Machine-learning estimates, not calculations

{"formula": "YVO4 (100) (I41/amd)/Sc2O2S (0001) (P63/mmc) interface", "xc": "surrogate r2SCAN+rVV10", "ideal work of separation [J/m^2]": 0.93}
{"formula": "Fm-3m CaS(100) on Cmce KO(010)", "xc": "surrogate r2SCAN+rVV10", "ideal work of separation [J/m^2]": 0.44}
{"formula": "GaP (110) (F-43m)/BaAu2O4 (112) (I41/a) interface", "xc": "surrogate r2SCAN+rVV10", "ideal work of separation [J/m^2]": 2.4}
{"formula": "B13C2 (01-15) (R-3m)/CsICl2 (01-12) (R-3m) interface", "xc": "surrogate r2SCAN+rVV10", "remark": "this method failed a lab check: work of separation", "ideal work of separation [J/m^2]": 0.91}
{"formula": "WSi2 (110) (I4/mmm)/SrAgP (10-12) (P63/mmc) interface", "xc": "surrogate r2SCAN+rVV10", "remark": "this method failed a lab check: work of separation", "ideal work of separation [J/m^2]": 1.82}
{"formula": "LiZn (100) (Fd-3m)/Hf2Si (001) (I4/mcm) interface", "xc": "surrogate r2SCAN+rVV10", "ideal work of separation [J/m^2]": 2.65}
{"formula": "Ru2Si (100) (Pnma)/Ti5Al2C3 (0001) (R-3m) interface", "xc": "surrogate r2SCAN+rVV10", "ideal work of separation [J/m^2]": 5.15}
{"formula": "FePt (001) (P4/mmm)/Pt (110) (Fm-3m) interface", "xc": "surrogate r2SCAN+rVV10", "ideal work of separation [J/m^2]": 5.67}
{"formula": "BaSb2O6 (10-12) (P-31m)/AlP (100) (F-43m) interface", "xc": "surrogate r2SCAN+rVV10", "ideal work of separation [J/m^2]": 2.74}
{"formula": "Fddd Sc2Se3(001) on F-43m CuCl(110)", "xc": "surrogate r2SCAN+rVV10", "ideal work of separation [J/m^2]": 0.91}
{"formula": "ZrO2 (100) (P42/nmc)/Lu2Sn2O7 (110) (Fd-3m) interface", "xc": "surrogate r2SCAN+rVV10", "ideal work of separation [J/m^2]": 1.99}
{"formula": "YGe3 (010) (Cmcm)/AlInAs2 (112) (P-4m2) [zincblende (110)] interface", "xc": "surrogate r2SCAN+rVV10", "remark": "this method failed a lab check: work of separation", "ideal work of separation [J/m^2]": 1.47}